Surrogate-model predictions

Fm-3m ThP(100) on I41/amd HfSiO4(110) by estimated r²SCAN+rVV10 (remark: this method failed a lab check: work of separation) => work of separation per unit area 0.85 J/m2
C2 Ni₅Ge₃(100)/Pnnm CaBr₂(100) interface by estimated r²SCAN+rVV10 (remark: this method failed a lab check: work of separation) => work of separation per unit area 0.77 J/m2
P6/mmm AlB₂(0001)/F-43m AlAs(111)B interface by estimated r²SCAN+rVV10 (remark: this method failed a lab check: work of separation) => work of separation per unit area 1.41 J/m2
P-6m2 WN(10-10) on Pm-3m VIr3(100) by estimated r²SCAN+rVV10 => work of separation per unit area 3.5 J/m2
I4/m Ba₂CaWO₆(001)/I-42d CdGeAs₂(100) interface by estimated r²SCAN+rVV10 => work of separation per unit area 1.28 J/m2
Cmcm BaPd(010)/P6₃/m PrBr₃(11-20) interface by estimated r²SCAN+rVV10 (remark: this method failed a lab check: work of separation) => work of separation per unit area 0.48 J/m2
P6₃/mmc Cr₂AlC(0001)/P3₂21 SiO₂(10-10) interface by estimated r²SCAN+rVV10 (remark: this method failed a lab check: work of separation) => work of separation per unit area 3.28 J/m2
Pm-3m HfIr3(111) on Fm-3m Li2Se(111) by estimated r²SCAN+rVV10 (remark: this method failed a lab check: work of separation) => work of separation per unit area 1.04 J/m2
Fm-3m CaTe(100) on Pnma SrCaSn(100) by estimated r²SCAN+rVV10 => work of separation per unit area 0.51 J/m2
R-3m CuCrO₂(1-102)/I-42d CuBSe₂(110) interface by estimated r²SCAN+rVV10 => work of separation per unit area 0.61 J/m2
P6322 Ni3N(11-21) on P63/mmc Ru(10-11) by estimated r²SCAN+rVV10 => work of separation per unit area 5.2 J/m2
P4/nmm HfSiS(001) on Pm-3m TbZn(100) by estimated r²SCAN+rVV10 => work of separation per unit area 2.29 J/m2
Fm-3m SrO(100)/R-3m B₆O(01-12) interface by estimated r²SCAN+rVV10 => work of separation per unit area 1.64 J/m2
Pm-3m HoMg(110)/P4/mmm NbIr(110) interface by estimated r²SCAN+rVV10 => work of separation per unit area 3.47 J/m2
R3c BiAlO₃(11-20)/Pnma CaTiO₃(001) interface by estimated r²SCAN+rVV10 => work of separation per unit area 2.75 J/m2
Pm-3m KMgF₃(100)/P4₂/mnm MgH₂(100) interface by estimated r²SCAN+rVV10 => work of separation per unit area 0.47 J/m2
P6/mmm BaAg₅(0001)/Pmmn Cu₃Al(001) interface by estimated r²SCAN+rVV10 => work of separation per unit area 2.21 J/m2
P6₃/mmc LiNbO₂(0001)/I-42d CuBS₂(103) interface by estimated r²SCAN+rVV10 => work of separation per unit area 0.8 J/m2
TiAl(101) on MgF2(100) (rutile structure) by estimated r²SCAN+rVV10 (remark: this method failed a lab check: a work of adhesion's change between two substrates) => interface separation energy 0.5 J/m2
P4/mmm CuAu(001) on Pnma Cr3C2(100) by estimated r²SCAN+rVV10 => work of separation per unit area 4.05 J/m2
C222₁ Y₃TaO₇(010)/Pbca HfO₂(010) interface by estimated r²SCAN+rVV10 => work of separation per unit area 2.05 J/m2
F-43m HfPdSn(100) on P42/mnm MgF2(110) by estimated r²SCAN+rVV10 => work of separation per unit area 0.78 J/m2
Im-3m V(110)/R-3 Pd₂₀Te₇(01-12) interface by estimated r²SCAN+rVV10 => work of separation per unit area 3.87 J/m2
I4/mcm Ta₂Si(101)/R-3m PtTe(0001) interface by estimated r²SCAN+rVV10 => work of separation per unit area 1.65 J/m2